Approximate values from a learned model

Within ML-HSE06, Mg on Sc's site in Sc2Se3 (Fddd) (remark: further charges may be stable) is found to have an E_CBM - E(0/-1) of 1.49 eV.
A Th vacancy defect (Vac_Th) in Rb4Th2(Te2Se6)3 (P-1, no. 2) was studied in ML-DD-RSH-CAM (remark: further charges may be stable), where its E_CBM - E(0/-1) equals 1.18 eV.
Sn on the Ga site (Sn_Ga) in Cu2Ga2Se3S (C2, no. 5) was studied in ML-HSE06 (remark: further charges may be stable), where its E_CBM - E(0/-1) equals 0.14 eV.
A Bi-on-Sc antisite defect (Bi_Sc) in Bi2ScInO6 (R3, no. 146) was studied in ML-HSE06 (remark: further charges may be stable), where its E_CBM - E(0/-1) equals 0.83 eV.
Li on the Mg site (Li_Mg) in MgCdTe2 (Cm, no. 8) was studied in ML-r2SCAN+rVV10 with HSE06 band edges (remark: further charges may be stable), where its E_CBM - E(0/-1) equals 2.20 eV.
Within ML-HSE06, the O self-interstitial (O_i) in SrSO4 (Pnma, no. 62) (remark: further charges may be stable) is found to have an E_CBM - E(0/-1) of 4.65 eV.
Interstitial H in WMoS4 (Cmm2) was studied in ML-DD-RSH-CAM (remark: further charges may be stable), where its E_CBM - E(0/-1) equals 0.30 eV.
C on P's site in AlSiP (P3m1) was studied in ML-r2SCAN with HSE06 band edges (remark: further charges may be stable), where its E_CBM - E(0/-1) equals 1.58 eV.
Within ML-HSE06, the O self-interstitial (O_i) in MgGa2Si2O8 (C2/c, no. 15) (remark: further charges may be stable) is found to have an E_CBM - E(0/-1) of 2.61 eV.
N on the Se site (N_Se) in Mg3Se2S (Cc, no. 9) was studied in ML-r2SCAN+rVV10 with HSE06 band edges (remark: further charges may be stable), where its E_CBM - E(0/-1) equals 3.00 eV.
O on the F site (O_F) in KAsF6 (R-3m, no. 166) was studied in ML-r2SCAN with HSE06 band edges (remark: further charges may be stable), where its E_CBM - E(0/-1) equals 3.13 eV.
A P vacancy defect (Vac_P) in PrPTe (Pnma, no. 62) was studied in ML-DD-RSH-CAM (remark: further charges may be stable; 4f levels left out), where its E_CBM - E(0/-1) equals 0.31 eV.
Within ML-HSE06, an Au vacancy defect (Vac_Au) in MnAuSi2P4 (I-4, no. 82) (remark: further charges may be stable) is found to have an E_CBM - E(0/-1) of 0.91 eV.
Within ML-r2SCAN+rVV10 with HSE06 band edges, Se on the As site (Se_As) in Sr4SbAsO (I4mm, no. 107) (remark: further charges may be stable) is found to have an E_CBM - E(0/-1) of 0.01 eV.
A H vacancy defect (Va_H) in VO2F·H2O (Pc, no. 7) was studied in ML-DD-RSH-CAM (remark: further charges may be stable), where its E_CBM - E(0/-1) equals 2.49 eV.
Within ML-r2SCAN with HSE06 band edges, C on the N site (C_N) in Sr4MgSi2N6 (Fddd, no. 70) (remark: further charges may be stable) is found to have an E_CBM - E(0/-1) of 1.72 eV.
Zn vacancy in Ag2ZnGeTe3Se (C2/c) was studied in ML-r2SCAN+rVV10 with HSE06 band edges (remark: further charges may be stable), where its E_CBM - E(0/-1) equals 0.45 eV.
The As self-interstitial (As_i) in AlGa7As8 (F-43m, no. 216) was studied in ML-r2SCAN with HSE06 band edges (remark: further charges may be stable), where its E_CBM - E(0/-1) equals 0.45 eV.
Within ML-HSE06, C on the P site (C_P) in SrAgP (P63/mmc, no. 194) (remark: further charges may be stable) is found to have an E_CBM - E(0/-1) of 0.89 eV.
P on the S site (P_S) in CuSCN (R3m, no. 160) was studied in ML-HSE06 (remark: further charges may be stable), where its E_CBM - E(0/-1) equals 2.33 eV.
N on the O site (N_O) in Sr4RhTaO8 (Cmmm, no. 65) was studied in ML-HSE06 (remark: further charges may be stable), where its E_CBM - E(0/-1) equals 2.57 eV.
O on Te's site in HgCd7Te8 (F-43m) was studied in ML-r2SCAN+rVV10 with HSE06 band edges (remark: further charges may be stable), where its E_CBM - E(0/-1) equals 0.01 eV.
C on the N site (C_N) in Sr2GaGeN (P21/m, no. 11) was studied in ML-r2SCAN with HSE06 band edges (remark: further charges may be stable), where its E_CBM - E(0/-1) equals 0.33 eV.
Within ML-HSE06, Fe on the Cu site (Fe_Cu) in Cu2AlBTe4 (I-4, no. 82) (remark: further charges may be stable) is found to have an E_CBM - E(0/-1) of 0.23 eV.